Estimated by a model fitted to DFT

Al2O3(01-12) (R-3c) on top of AlAsO4(01-12) (P3121) | estimated r2SCAN+rVV10 | W_sep: 1.73 J/m²
YAg(110) (Pm-3m) on top of Cr3C(010) (Pnma) | estimated r2SCAN+rVV10 | W_sep: 3.53 J/m²
P63/mmc MnBi(10-10) on Pm-3m BaNbO3(110) | estimated r2SCAN+rVV10 | W_sep: 1.05 J/m²
anti-anatase-type Mo2N(101) covered by CoAl(110) | estimated r2SCAN+rVV10 (remark: this method has passed no lab check, and failed one on pairs that react) | W_sep: 3.48 J/m²
Pm-3m YMg(110) on I41/amd TiO2(101) | estimated r2SCAN+rVV10 (remark: this method failed a lab check: work of separation) | W_sep: 2.28 J/m²
α-MoB-type WB(110) covered by Ru(0001) | estimated r2SCAN+rVV10 (remark: this method has passed no lab check, and failed one on pairs that react) | W_sep: 4.72 J/m²
Fm-3m Cu(111) on Pmn21 Ag3PSe4(110) | estimated r2SCAN+rVV10 (remark: this method failed a lab check: work of separation) | W_sep: 1.33 J/m²
CoAl(100) (Pm-3m) on top of SiS2(010) (Ibam) | estimated r2SCAN+rVV10 (remark: this method failed a lab check: work of separation) | W_sep: 3.07 J/m²
Fm-3m Co2MnGe(110) on P42/mnm CrO2(110) | estimated r2SCAN+rVV10 | W_sep: 2.22 J/m²
CoPt(001) (P4/mmm) on top of Hf(0001) (P63/mmc) | estimated r2SCAN+rVV10 | W_sep: 5.8 J/m²
Pnma Ca2GeO4(010) on Pna21 CdP2(110) | estimated r2SCAN+rVV10 | W_sep: 1.08 J/m²
PtGe(011) (Pnma) on top of Cr3C(011) (Pnma) | estimated r2SCAN+rVV10 | W_sep: 3.29 J/m²
Ir(111) (Fm-3m) on top of BaAgSb(0001) (P63/mmc) | estimated r2SCAN+rVV10 (remark: this method failed a lab check: work of separation) | W_sep: 1.14 J/m²
Th(110) (Fm-3m) on top of Al(110) (Fm-3m) | estimated r2SCAN+rVV10 | W_sep: 2.53 J/m²
VIr3(110) (Pm-3m) on top of NbIr(110) (P4/mmm) | estimated r2SCAN+rVV10 | W_sep: 5.74 J/m²
TaS2(0001) (P63/mmc) on top of Ta4N5(100) (I4/m) | estimated r2SCAN+rVV10 | W_sep: 1.56 J/m²
Cu2GeTe3(010) (Imm2) on top of As2Se3(010) (P21/c) | estimated r2SCAN+rVV10 (remark: this method failed a lab check: work of separation) | W_sep: 0.37 J/m²
P63/mmc NiSb(10-10) on P4/nmm LaOCl(001) | estimated r2SCAN+rVV10 (remark: this method failed a lab check: work of separation) | W_sep: 0.25 J/m²
P63/mmc Tc(0001) on I4122 CdAs2(110) | estimated r2SCAN+rVV10 (remark: this method failed a lab check: work of separation) | W_sep: 2.53 J/m²
ZnS(110) (F-43m) on top of BaSnF6(11-20) (R-3) | estimated r2SCAN+rVV10 | W_sep: 0.26 J/m²
ZnTe(100) (F-43m) on top of Ba3TiS5(001) (I4/mcm) | estimated r2SCAN+rVV10 | W_sep: 1.11 J/m²
MgV2O6(001) (C2/m) on top of CsF(100) (Fm-3m) | estimated r2SCAN+rVV10 | W_sep: 0.23 J/m²
Cs2ZrCl6(111) (Fm-3m) on top of ZnS(111)B (F-43m) | estimated r2SCAN+rVV10 | W_sep: 0.44 J/m²
ZrTe(10-11) (P-6m2) on top of Hf5Ge3(0001) (P63/mcm) | estimated r2SCAN+rVV10 | W_sep: 2.39 J/m²